These calculated values have been blurred a little, so none is exact

When the Ti<sub>Al</sub>–Zn<sub>Al</sub> center in α-Al<sub>2</sub>O<sub>3</sub> is calculated with approximate HSE06, the binding energy E<sub>b</sub> for (Ti<sub>Al</sub>–Zn<sub>Al</sub>)′ from Ti<sub>Al</sub><sup>×</sup> + Zn<sub>Al</sub>′ (energy cost of separating the pair) is -0.02 eV. We ran approximate HSE06 on P on Si's site next to a vacancy of C in 3C-SiC (F-43m) and found that its binding energy E<sub>b</sub> for neutral defects (energy cost of separating the pair) is 1.16 eV. We ran approximate HSE06 on N on O's site next to Zr on In's site in bixbyite In2O3 (Ia-3) (remark: N_O–Zr_In(+5) may not be converged) and found that its binding energy E<sub>b</sub> for (N<sub>O</sub>–Zr<sub>In</sub>)<sup>•••••</sup> from N<sub>O</sub><sup>••••</sup> + Zr<sub>In</sub><sup>•</sup> (energy cost of separating the pair) is -1.8 eV. We ran approximate HSE06 on the Cl<sub>O</sub>–V<sub>O</sub> center in wurtzite ZnO (P6<sub>3</sub>mc) and found that its binding energy E<sub>b</sub> for (Cl<sub>O</sub>–V<sub>O</sub>)<sup>•</sup> from Cl<sub>O</sub><sup>•</sup> + V<sub>O</sub><sup>×</sup> (energy cost of separating the pair) is 0.19 eV. When the O<sub>P</sub>–V<sub>Ga</sub> center in zinc-blende GaP is calculated with approximate HSE06 (remark: v_Ga can rearrange into a lower defect), the binding energy E<sub>b</sub> for Fermi level in the middle of the gap (energy cost of separating the pair) is 2.71 eV. When Al on La's site next to a vacancy of La in hexagonal La2O3 (P-3m1) is calculated with approximate HSE06 (remark: the host may rearrange around Al_La–v_La(0); Al_La–v_La can rearrange into a lower defect; the host may rearrange around v_La(0)), the binding energy E<sub>b</sub> for (Al<sub>La</sub>–V<sub>La</sub>)<sup>×</sup> from Al<sub>La</sub><sup>×</sup> + V<sub>La</sub><sup>×</sup> (energy cost of separating the pair) is 0.62 eV. When Sc on Hf's site next to Y on Zr's site in HfZrO4 (Pc) (an ordered alloy) is calculated with approximate HSE06 (remark: the host may rearrange around Sc_Hf–Y_Zr(+1); the host may rearrange around Sc_Hf(+1)), the binding energy E<sub>b</sub> for (Sc<sub>Hf</sub>–Y<sub>Zr</sub>)<sup>•</sup> from Sc<sub>Hf</sub><sup>•</sup> + Y<sub>Zr</sub><sup>×</sup> (energy cost of separating the pair) is 0.85 eV. When the Ga<sub>Sn</sub>–Na<sub>Sn</sub> center in romarchite (SnO) is calculated with approximate HSE06, the binding energy E<sub>b</sub> for (Ga<sub>Sn</sub>–Na<sub>Sn</sub>)′′ from Ga<sub>Sn</sub>′ + Na<sub>Sn</sub>′ (energy cost of separating the pair) is -0.05 eV. We ran approximate HSE06 on the Ca<sub>Hf</sub>–Sn<sub>Hf</sub> center in monoclinic HfO<sub>2</sub> (P2<sub>1</sub>/c) (remark: the host may rearrange around Ca_Hf–Sn_Hf(0); the host may rearrange around Ca_Hf(0)) and found that its binding energy E<sub>b</sub> for (Ca<sub>Hf</sub>–Sn<sub>Hf</sub>)<sup>×</sup> from Ca<sub>Hf</sub><sup>×</sup> + Sn<sub>Hf</sub><sup>×</sup> (energy cost of separating the pair) is 0.1 eV. We ran approximate HSE06 on the B<sub>Ge</sub>–Li<sub>i</sub> center in Ge-I and found that its binding energy E<sub>b</sub> for neutral defects (energy cost of separating the pair) is 0.97 eV. We ran approximate HSE06 on the Hf<sub>Ga</sub>–V<sub>O</sub> center in β-Ga<sub>2</sub>O<sub>3</sub> (remark: Hf_Ga–v_O(+3) has rearranged away from the named sites) and found that its binding energy E<sub>b</sub> for Fermi level at the host's own trapped hole's level (energy cost of separating the pair) is -0.79 eV. When the F<sub>O</sub>–N<sub>O</sub> center in indium gallium zinc oxide InGaZnO<sub>4</sub> (P2/m) (ordered alloy) is calculated with approximate HSE06 (remark: the host may rearrange around N_O(+2)), the binding energy E<sub>b</sub> for (F<sub>O</sub>–N<sub>O</sub>)<sup>•••</sup> from F<sub>O</sub><sup>•</sup> + N<sub>O</sub><sup>••</sup> (energy cost of separating the pair) is -0.5 eV. We ran approximate HSE06 on B on Si's site next to Si on Hf's site in HfSiO4 (I41/amd) and found that its binding energy E<sub>b</sub> for (B<sub>Si</sub>–Si<sub>Hf</sub>)<sup>×</sup> from B<sub>Si</sub><sup>×</sup> + Si<sub>Hf</sub><sup>×</sup> (energy cost of separating the pair) is 1.44 eV. When the C<sub>Si</sub>–Mg<sub>Si</sub> center in low quartz (SiO<sub>2</sub>) is calculated with approximate HSE06 (remark: C_Si–Mg_Si can rearrange into a lower defect; the host may rearrange around Mg_Si(0)), the binding energy E<sub>b</sub> for neutral defects (energy cost of separating the pair) is 2.07 eV. We ran approximate HSE06 on the C<sub>i</sub>–H<sub>i</sub> center in diamond (C) and found that its binding energy E<sub>b</sub> for (C<sub>i</sub>–H<sub>i</sub>)<sup>×</sup> from C<sub>i</sub><sup>×</sup> + H<sub>i</sub><sup>×</sup> (energy cost of separating the pair) is 4.11 eV. When P on In's site next to a vacancy of In in zinc-blende InP (F-43m) is calculated with approximate HSE06 (remark: P_In–v_In can rearrange into a lower defect; v_In(0) can rearrange into a lower defect; the host may rearrange around v_In(0); v_In can rearrange into a lower defect), the binding energy E<sub>b</sub> for neutral defects (energy cost of separating the pair) is 2.21 eV. We ran approximate HSE06 on Mg on Ga's site next to interstitial Ga in wurtzite GaN (P63mc) (remark: Mg_Ga–Ga_i(+2) has rearranged away from the named sites) and found that its binding energy E<sub>b</sub> for Fermi level in the middle of the gap (energy cost of separating the pair) is 4.49 eV. We ran approximate HSE06 on the Al<sub>Ti</sub>–Mg<sub>Ti</sub> center in rutile TiO<sub>2</sub> (remark: sensitive to the host's soft mode) and found that its binding energy E<sub>b</sub> for (Al<sub>Ti</sub>–Mg<sub>Ti</sub>)′′′ from Al<sub>Ti</sub>′ + Mg<sub>Ti</sub>′′ (energy cost of separating the pair) is 0.62 eV. When the Cl<sub>Te</sub>–N<sub>Te</sub> center in zinc telluride ZnTe (F-43m) is calculated with approximate HSE06 (remark: the host may rearrange around Cl_Te–N_Te(-2); the host may rearrange around Cl_Te(-1)), the binding energy E<sub>b</sub> for Fermi level at the conduction band minimum (energy cost of separating the pair) is 0.4 eV. When the Al<sub>Si</sub>–F<sub>O</sub> center in Si<sub>2</sub>N<sub>2</sub>O (Cmc2<sub>1</sub>) is calculated with approximate HSE06, the binding energy E<sub>b</sub> for Fermi level at the valence band maximum (energy cost of separating the pair) is 1.09 eV. We ran approximate HSE06 on the O<sub>As</sub>–V<sub>As</sub> center in ZB GaAs (remark: O_As–v_As(-2) can rearrange into a lower defect; the host may rearrange around O_As–v_As(-2); O_As–v_As can rearrange into a lower defect; the host may rearrange around O_As(-1); v_As can rearrange into a lower defect) and found that its binding energy E<sub>b</sub> for (O<sub>As</sub>–V<sub>As</sub>)′′ from O<sub>As</sub>′ + V<sub>As</sub>′ (energy cost of separating the pair) is 0.37 eV. We ran approximate HSE06 on the Cl<sub>S</sub>–P<sub>S</sub> center in molybdenite (MoS<sub>2</sub>) (P6<sub>3</sub>/mmc) and found that its binding energy E<sub>b</sub> for Fermi level in the middle of the gap (energy cost of separating the pair) is 0.51 eV. When the C<sub>N</sub>–H<sub>i</sub> center in cubic BN is calculated with approximate HSE06, the binding energy E<sub>b</sub> for (C<sub>N</sub>–H<sub>i</sub>)′′ from C<sub>N</sub>′ + H<sub>i</sub>′ (energy cost of separating the pair) is -1.22 eV. We ran approximate HSE06 on the Sn<sub>In</sub>–V<sub>As</sub> center in CuAu-I ordered In<sub>0.5</sub>Ga<sub>0.5</sub>As (P-4m2) (ordered alloy) and found that its binding energy E<sub>b</sub> for neutral defects (energy cost of separating the pair) is 0.55 eV.